Machine-learning estimates, not calculations

Task: estimate the ML-HSE06 result for substitutional Cd on the Hf site paired with F substituting for O at nearest-neighbour distance in polar orthorhombic HfO2.
Answer: charge-neutral pair binding energy 5.24 eV

Q: What does surrogate HSE06 give for one As atom in place of a host O atom paired with Ca on the Ga sublattice at nearest-neighbour distance in β-Ga2O3?
A: The energy lowering upon pairing, As_O(+1) + Ca_Ga(-1) → As_O–Ca_Ga(0) is 0.43 eV.

Task: estimate the estimated HSE06 result for In on B's site next to interstitial Li in BN (F-43m).
Answer: binding energy of the complex formed via In_B(0) + Li_i(-1) → In_B–Li_i(-1) 1.58 eV

Task: estimate the ML-predicted HSE06 result for interstitial Cu as a nearest neighbour of P on the Ge sublattice in diamond-cubic Ge (Fd-3m).
Answer: neutral binding energy 0.12 eV

Q: What does ML-predicted HSE06 give for C replacing a Si atom paired with an extra, interstitial Fe atom in 3C-SiC?
A: The binding energy at E_F = mid-gap is 1.28 eV.

Q: What does estimated HSE06 give for a F_S substitution paired with a Zr_Mo substitution in bulk 2H-MoS2?
A: The binding energy of the neutral pair is 2.12 eV.

Task: estimate the ML-HSE06 result for the first-neighbour pair formed by substitutional Sb on the C site and O on the C sublattice in C (Fd-3m).
Answer: complex binding energy with E_F at mid-gap 3.14 eV

Q: What does estimated HSE06 give for Ga on Ge's site next to Ru on Ge's site in zinc-blende SiGe (F-43m) (an ordered alloy)?
A: The binding energy when E_F lies at the valence band's top is 0.6 eV.

Q: What does ML-predicted HSE06 give for Ca on Al's site next to interstitial O in 2H-AlN?
A: The charge-neutral pair binding energy is 0.99 eV.

Task: estimate the ML-estimated HSE06 result for F substituting for N paired with interstitial Ga in wurtzite GaN (P63mc).
Answer: pair binding energy (F_N(+2) + Ga_i(+1) → F_N–Ga_i(+3)) 0.29 eV

Q: What does ML-predicted HSE06 give for tantalum replacing a gallium atom beside lanthanum replacing an indium atom in In0.5Ga0.5As, with In and Ga in alternate (001) planes (the real alloy is mostly random)?
A: The binding energy (attraction positive) for La_In(0) + Ta_Ga(0) → La_In–Ta_Ga(0) is 0.08 eV.

Q: What does ML-estimated HSE06 give for a complex of a Be_Zr substitution and a Cl_O substitution in monoclinic ZrO2?
A: The association energy for Be_Zr(+1) + Cl_O(+2) → Be_Zr–Cl_O(+3) is 2.34 eV.

Q: What does ML-predicted HSE06 give for interstitial Cr next to interstitial Mn in diamond cubic Si?
A: The binding energy for Cr_i(+1) + Mn_i(0) → Cr_i–Mn_i(+1) is 0.94 eV.

Q: What does surrogate HSE06 give for Nb on Zn's site next to interstitial C in cubic ZnSe?
A: The binding energy of the complex formed via Nb_Zn(+1) + C_i(+1) → Nb_Zn–C_i(+2) is -0.11 eV.

Task: estimate the ML-predicted HSE06 result for Be on B's site next to Na on B's site in cubic BAs.
Answer: binding energy of the complex formed via Be_B(-1) + Na_B(0) → Be_B–Na_B(-1) 0.31 eV

Task: estimate the estimated HSE06 result for the nearest-neighbour configuration of substitutional In on the Ga site and substitutional Na on the Ga site in zinc-blende GaAs.
Answer: binding energy (positive if they attract) (In_Ga(0) + Na_Ga(0) → In_Ga–Na_Ga(0)) 0.06 eV